compound & symmetry & theory & remark & highest phonon wavenumber at q = 0 (without LO–TO splitting) [cm^-1] \\
\hline
trigonal CrScTeO$_{6}$ & P$\bar{3}$1c & ML-r2SCAN+U & without LO-TO splitting & 750 \\